Surrogate-model predictions

Calculations on a manganese atom at an interstitial site beside silver replacing a zirconium atom in monoclinic ZrO2 with surrogate HSE06 (remark: shallow levels aren't counted) yield a -2/-3 thermodynamic level (from VBM) of 4.27 eV.
Calculations on interstitial lithium next to an oxygen interstitial in monoclinic Ga2O3 with ML-predicted HSE06 yield a defect-pair binding energy for Li_i(+1) + O_i(0) → Li_i–O_i(+1) of 0.31 eV.
With estimated HSE06, we obtain for Sc on Al's site next to Si on Al's site in α-Al2O3 a binding energy associated with Sc_Al(0) + Si_Al(-3) → Sc_Al–Si_Al(-3) of 1.18 eV.
Calculations on the 1NN complex of Te at a site normally held by O with the Ag-on-Hf substitution in polar orthorhombic HfO2 with ML-estimated HSE06 yield an association energy for Ag_Hf(-3) + Te_O(-1) → Ag_Hf–Te_O(-4) of 0.73 eV.
With ML-estimated HSE06, we obtain for a V_Y vacancy paired with a Fe_i interstitial in cubic Y2O3 (remark: shallow levels aren't counted) a -1/-2 thermodynamic level (from VBM) of 3.63 eV.
With estimated HSE06, we obtain for a single Si vacancy in the first coordination shell of substitutional I on the C site in 4H-SiC (remark: shallow levels aren't counted) a ε(+2/+1) above the valence band maximum of 0.99 eV.
With estimated r2SCAN, we obtain for interstitial gallium diffusion in SiO2 [P3221] (α-quartz, charge +3) a migration barrier of 0.19 eV.
Calculations on boron at a hafnium site next to copper substituting for hafnium in Hf0.5Zr0.5O2 in hafnia's polar orthorhombic form, with Hf and Zr in alternate (001) planes with estimated HSE06 yield a pair binding energy at total charge -3 of 0.4 eV.